Estimates, from a fitted model

ML-estimated average atomic volume [Å³]
HfSe | 19.07
I$_{4}$Br$_{9}$PO$_{3}$SbF (space group P2$_{1}$2$_{1}$2$_{1}$) | 31.1
CaBiBS$_{4}$ | 22.2
ZnSeGa2H6NCl | 14.73
Cu$_{3}$H$_{3}$NO$_{3}$F$_{3}$ | 10.30
Na$_{3}$GaF$_{6}$ (sodium hexafluorogallate) | 12.36
Fe$_{0.43}$Cu$_{0.57}$Cr$_{2}$S$_{4}$ | 17.29
FeH$_{4}$(FO)$_{2}$ | 9.05
MgCoSi | 14.23
BiNaO$_{6}$Pr$_{2}$ | 14.27
InNbS$_{2}$ | 20.5
Nd$_{3}$SbO$_{3}$ | 20.6
Dy2CdTe4 | 33.8
Mg$_{2}$Te$_{2}$H$_{6}$SO$_{13}$ | 10.55
F (fluorine) | 15.15
CaZnTb2O5 | 13.00
Co$_{6}$H$_{8}$N$_{2}$Se$_{9}$F$_{2}$ | 14.57
KSNO2 | 17.54
LaV9Ga2H26O7 | 8.29
Pd(BrO3)2 | 15.00
Sr$_{3}$Li$_{2}$V$_{2}$Cl$_{4}$O$_{7}$ | 17.00
NaLa2NbO6 | 13.87
Sc$_{2}$I$_{3}$ | 32.5
EuCuAs$_{2}$O$_{7}$ | 13.52